## TaSn3PPt3S4 (P-1)
ML-r2SCAN+rVV10 results
mean linear thermal expansion at 300 K: 7.3 ppm/K

## ScTaFeCo2Si2 (P31m)
ML-r2SCAN, quasi-harmonic to first order results
mean linear thermal expansion at 300 K by r2SCAN: 7.5 10⁻⁶/K

## Ba2AuAl7 (P4mm)
ML-r2SCAN, quasi-harmonic to first order results
mean linear thermal expansion at 300 K by r2SCAN: 14.0 10⁻⁶/K

## ZnAlB (P3m1)
ML-r2SCAN, quasi-harmonic to first order results
mean linear thermal expansion at 300 K by r2SCAN: 15.3 10⁻⁶/K

## La2ZnCo2Cu (P4mm)
ML-r2SCAN, quasi-harmonic to first order results
mean linear thermal expansion at 300 K by r2SCAN: 13.3 10⁻⁶/K

## Rh2Ni3 (C2/m)
ML-r2SCAN, quasi-harmonic to first order results
mean linear thermal expansion at 300 K by r2SCAN: 10.8 10⁻⁶/K

## HfCdB (P-3m1)
ML-DFT (r2SCAN) results
mean linear thermal expansion at 300 K: 10.4 ppm/K

## Zn3Fe9Co6Rh2 (R-3m)
ML-r2SCAN, quasi-harmonic to first order results
mean linear thermal expansion at 300 K by r2SCAN: 10.1 10⁻⁶/K

## Hf6Cr4In2N9 (Fm-3m)
ML-r2SCAN, quasi-harmonic to first order results
mean linear thermal expansion at 300 K by r2SCAN: 7.9 10⁻⁶/K

## Sn3As3P (I213)
ML-r2SCAN+rVV10, quasi-harmonic to first order results
mean linear thermal expansion at 300 K by r2SCAN: 6.8 10⁻⁶/K

## Ag2RbVO4 (P21/m)
ML-r2SCAN+rVV10, quasi-harmonic to first order results
mean linear thermal expansion at 300 K by r2SCAN: 15.7 10⁻⁶/K

## Fe2ZnC2 (I4/mmm)
ML-r2SCAN, quasi-harmonic to first order results
mean linear thermal expansion at 300 K by r2SCAN: 8.7 10⁻⁶/K

## BiNbO4 (Cc)
ML-r2SCAN, quasi-harmonic to first order results
mean linear thermal expansion at 300 K by r2SCAN: 8.9 10⁻⁶/K

## InCTe (P-3m1)
ML-DFT (r2SCAN) results
mean linear thermal expansion at 300 K: 9.0 ppm/K

## Er5Si3 (I4/mcm)
ML-DFT (r2SCAN) results
mean linear thermal expansion at 300 K: 10.6 ppm/K

## LiP3 (P-3m1)
ML-r2SCAN+rVV10, quasi-harmonic to first order results
mean linear thermal expansion at 300 K by r2SCAN: 26.3 10⁻⁶/K